# ML estimates for materials that may not exist

Calculations on Ca2LaTaN4 [Pmn21] (at 300 K) with ML-r2SCAN meta-GGA yield a lattice thermal conductivity at a crystallite size of 100 nm of 5.4 W/(m K). With ML-r2SCAN meta-GGA, we obtain for HfNiCu4 [F-43m] an imaginary relative permittivity (2nk) at 633 nm of 23.4. Calculations on Ge2 La1 Ni2 O12 Y3 [P-1, #2] with ML-HSE06 hybrid DFT yield a reflectance R (hν < Eg) of 0.112. With ML-r²SCAN shifted to the HSE06 gap, we obtain for Ba2 Cl1 Ga2 O6 Sc1 [P21/m, #11] a direct-transition absorption onset at α = 1 × 10⁴ cm⁻¹ of 5.46 eV. Calculations on Cu1 F14 K2 Mg1 Mn2 [C2/c, #15] with ML-r²SCAN+U yield an elastic tensor component C13 of 25 GPa. Calculations on H8 Ho6 N2 O2 S1 [P-1, #2] with ML-r²SCAN+rVV10 shifted to the HSE06 gap yield a direct-transition absorption onset at α = 1 × 10⁴ cm⁻¹ of 3.49 eV. Calculations on Br8 Cs6 Nd1 Pd1 Y1 [P1, #1] with ML-r²SCAN+rVV10 yield a valence-band separation Ev1 − Ev2 of 0.860 eV. With ML-HSE06 hybrid DFT, we obtain for O12 Th1 Ti3 Zn4 [R3m, #160] a total magnetic moment per atom of 0.000 μ_B/atom. With ML-DD-r²SCANH with spin-orbit coupling, we obtain for O19 S6 Sr1 [R3m, #160] a DD-r2SCANH minimum direct gap minus fundamental gap of 0.000 eV. With ML-r2SCAN meta-GGA, we obtain for Pb3 Sc1 [P-31c, #163] a real part ε1 of the complex permittivity for 633 nm light of -15.5. Calculations on C2 Ga1 Nb1 Zr4 [P-6m2, #187] with ML-r2SCAN meta-GGA yield a universal elastic anisotropy (AU) of 0.089. Calculations on N4 Sn3 [P31c, #159] (temperature: 300 K) with ML-r2SCAN meta-GGA yield a median relaxation time of heat-carrying phonons of 78 ps. With ML-r2SCAN meta-GGA, we obtain for In6 Re1 [P4/mmm, #123] a density of 8.42 g/cm³. With ML-HSE06 hybrid DFT, we obtain for La on Sr's site in SrYF5 [C2/c] (remark: further charges may be stable) an Ec − ε(+1/0) of 1.19 eV. With ML-r2SCAN meta-GGA, we obtain for La35Y5Mg4Zn28Pd8 [P4/mmm] a largest principal plasma frequency of 2.65 eV. With ML-r²SCAN+rVV10, we obtain for a neutral Te vacancy in CdZn3Te4 [P-43m] (Te-rich) a Δμ_tot of 0.00 μB.